# A fitted model's guesses for real and hypothetical materials

We ran ML-r2SCAN+rVV10 with HSE06 band edges on a TaTe2(20-1) [C2/m] contact to AlSb(110) [F-43m] (remark: this method failed a lab check) and found that its Ec − EF at the interface is 1.09 eV. When an AuZn(100) [Pm-3m] contact to InOF(100) [Fddd] is calculated with ML-r2SCAN+rVV10 with HSE06 band edges (remark: this method failed a lab check), the Ec − EF at the interface is -0.27 eV. When a LaS(100) [Fm-3m] contact to AgScO2(01-12) [R-3m] is calculated with ML-r2SCAN+rVV10 with HSE06 band edges (remark: this method failed a lab check), the Ec − EF at the interface is 0.61 eV. We ran ML-r2SCAN+rVV10 with HSE06 band edges on a Ti2AlC(0001) [P63/mmc] contact to BeS(110) [F-43m] (remark: this method failed a lab check) and found that its Ec − EF at the interface is 1.01 eV.